- rhombohedral Al5Sb4P [R-3c, rhombohedral], neutral Al monovacancy (VAl), Al-rich limit: ML-r2SCAN+rVV10 E_f 2.49 eV
- MgZn2Te3 [Cc], interstitial S: an ML model of the study of a defect (r2SCAN+rVV10, against HSE06's band edges) (remark: further charges may be stable) defect formation energy at mid-gap under the most favorable growth conditions 2.20 eV
- orthorhombic K2RbAlP2 (potassium rubidium aluminum phosphide) [Ibam, orthorhombic], (010) face, from the bulk band edges: ML-HSE06 hybrid DFT ionization potential 1.88 eV
- GaAs0.9375Sb0.0625/Al0.4375Ga0.5625Sb heterojunction, strained to GaAs (110): ML-HSE06+SOC (remark: this method failed a lab check) VBM of GaAs0.9375Sb0.0625 relative to Al0.4375Ga0.5625Sb -0.88 eV
- La0.5Y0.5Al0.5Sc0.5O3/PbSnO3 on BaTiO3(001): an ML model of a dielectric-dependent hybrid+SOC (remark: this method failed a lab check) CBM of PbSnO3 relative to La0.5Y0.5Al0.5Sc0.5O3 -2.72 eV
- monoclinic HgZn2S3 (mercury zinc sulfide) [Cc, monoclinic]: ML-HSE06 hybrid DFT optical dielectric constant 5.87
- monoclinic Ba3GeO [C2/m, monoclinic]: ML-HSE06 hybrid DFT estimated band gap 0.32 eV
- Ir(111) on SrSnO3(001) (orthorhombic perovskite structure): ML-r2SCAN+rVV10 (remark: this method failed a lab check) W_sep 1.86 J m⁻²
- a-Nb0.7Dy0.3O2.2/GaN gate stack: ML-r2SCAN with hybrid band edges (remark: a learned potential made the glass; this method failed a lab check; 4f levels left out) CBM of Nb0.7Dy0.3O2.2 relative to GaN 1.00 eV
- β-Al1.5In0.5O3/β-AlIn0.25Ga0.75O3 heterojunction, strained to β-Al0.25In0.25Ga1.5O3 (−201): an ML model of a dielectric-dependent hybrid+SOC (remark: this method failed a lab check) CBM of β-AlIn0.25Ga0.75O3 relative to β-Al1.5In0.5O3 -0.41 eV
- orthorhombic CaBi2O(PO4)2 [Pnma, orthorhombic]: ML-r2SCAN meta-GGA G 37.7 GPa
- glassy Ge–Si–As–Te–Se (20 at.% Ge, 14 at.% Si, 18 at.% As, 35 at.% Te and 13 at.% Se): ML-HSE06 hybrid DFT (remark: a learned potential made the glass) estimated band gap (tail states excluded) 1.58 eV
- cubic intermetallic Ru2CrAl [Fm-3m, cubic]: ML-r2SCAN meta-GGA unscreened plasma frequency 3.02 eV
- Rh(001) on Mo2C(111) (ζ-Fe2N structure): ML-r2SCAN+rVV10 (remark: this method failed a lab check) W_sep 4.59 J m⁻²
- orthorhombic ScZr5ZnSb (scandium zirconium zinc antimonide) [Pmm2, orthorhombic]: ML-HSE06 hybrid DFT estimated band gap 0.00 eV
- tetragonal intermetallic ZnRhPtPd [I-4m2, tetragonal]: ML-r2SCAN meta-GGA estimated band gap 0.00 eV
- Pd(111) on TaSi2(10−11) (C40 structure): ML-r2SCAN+rVV10 (remark: this method failed a lab check) W_sep 4.38 J m⁻²
- a-Sr0.6Zr0.4Se1.02N0.25/GaN gate stack: ML-r2SCAN with hybrid band edges (remark: a learned potential made the glass; this method failed a lab check) CBM of Sr0.6Zr0.4Se1.02N0.25 relative to GaN 1.03 eV
- rhombohedral NaLaSeS [R3m, rhombohedral]: ML-r2SCAN+rVV10 directionally averaged lattice thermal conductivity κl at 300 K for a monoisotopic composition (Peierls–Boltzmann equation, r2SCAN) 2.82 W m-1 K-1
- La2VO4(SbO4) [I-4m2]: ML-HSE06 hybrid DFT estimated band gap 4.82 eV
- ScGaN2 [P2/m], N vacancy, in the growth that favours it most: ML-r2SCAN with HSE06 band edges (remark: further charges may be stable) defect formation energy at mid-gap 1.01 eV
- monoclinic ZnCuAu3As3 (zinc copper gold arsenide) [Cm, monoclinic]: ML-r2SCAN+rVV10 estimated band gap 0.00 eV
- tetragonal Rb3GdAl2O6 (rubidium gadolinium aluminum oxide) [I-42d, tetragonal], (105) face: ML-r2SCAN meta-GGA surface formation energy 0.99 J m⁻²
- cubic Ca2Mg2Mn2PdPt [F-43m, cubic]: ML-r2SCAN meta-GGA ΔEf -0.41 eV atom⁻¹